Machine-learning estimates, not calculations

crystal	method	remark	work of separation [J/m²]
Ba(110) on GeO2(110) (rutile structure)	surrogate r2SCAN+rVV10	this method failed a lab check: a work of adhesion's change between two substrates	2.1
orthorhombic CrB (021) with a hexagonal TaSi2 (10-10) overlayer	surrogate r2SCAN+rVV10	-	5
rhombohedral NaRhO2 (10-14) with a cubic Cs (100) overlayer	surrogate r2SCAN+rVV10	this method failed a lab check: work of separation	0.6
tetragonal PbTiO3 (100) with a cubic HfRu (111) overlayer	surrogate r2SCAN+rVV10	this method failed a lab check: work of separation	2.7
Pt3Sn (111)/Ca-ended orthorhombic perovskite-structured CaTiO3 (010)	surrogate r2SCAN+rVV10	this method failed a lab check: a work of adhesion's change between two substrates	1
I41/amd Sn(101) on P63/mmc WSe2(0001)	surrogate r2SCAN+rVV10	this method failed a lab check: work of separation	0.4
hexagonal ScB2 (11-20) with a hexagonal Sr (0001) overlayer	surrogate r2SCAN+rVV10	-	2
orthorhombic LaYO3 (110) with a cubic Na (111) overlayer	surrogate r2SCAN+rVV10	this method failed a lab check: work of separation	0.8
I41md NbP(101) on Pnma Ni2Si(001)	surrogate r2SCAN+rVV10	-	3.4
cubic KZnF3 (100) with a hexagonal MgB2 (10-11) overlayer	surrogate r2SCAN+rVV10	this method failed a lab check: work of separation	1.4
TiAl (101)/Zr-ended 211 MAX-structured Zr2SnC (0001)	surrogate r2SCAN+rVV10	this method has passed no lab check, and failed one on pairs that react	3.6
hexagonal VB2 (10-11) with a rhombohedral PdCoO2 (01-12) overlayer	surrogate r2SCAN+rVV10	-	2.3
La (001)/Ga-ended 211 MAX-structured Ti2GaC (0001)	surrogate r2SCAN+rVV10	this method has passed no lab check, and failed one on pairs that react	2.4
tetragonal Ga2AsP (001) [zincblende (100)] with a tetragonal Zr3Te (100) overlayer	surrogate r2SCAN+rVV10	this method failed a lab check: work of separation	2.6
orthorhombic LaOS (201) with a cubic Ag (100) overlayer	surrogate r2SCAN+rVV10	this method failed a lab check: work of separation	0.8
rhombohedral AlF3 (10-14) with a cubic Au (100) overlayer	surrogate r2SCAN+rVV10	this method failed a lab check: work of separation	0.4
P63/mmc Ru(10-10) on P63/mmc Sr(0001)	surrogate r2SCAN+rVV10	-	2.7
P4/mmm MnIr(112) on Im-3m Mo(100)	surrogate r2SCAN+rVV10	-	4.7
cubic BN (110) with an orthorhombic HfSi2 (010) overlayer	surrogate r2SCAN+rVV10	this method failed a lab check: work of separation	2.2
Fd-3m LaPt2(110) on Pnma PtSi(101)	surrogate r2SCAN+rVV10	-	3.1
cubic C (111) with a rhombohedral GeSb2Te4 (0001) overlayer	surrogate r2SCAN+rVV10	-	1.4
hexagonal Ca5P3O12F (10-11) with a hexagonal Ru (0001) overlayer	surrogate r2SCAN+rVV10	this method failed a lab check: work of separation	0.8
Hf (0001)/Ti-ended 312 MAX-structured Ti3AlC2 (0001)	surrogate r2SCAN+rVV10	this method has passed no lab check, and failed one on pairs that react	4.1
P6/mmm TiB2(0001) on Fm-3m GdSb(100)	surrogate r2SCAN+rVV10	-	2.9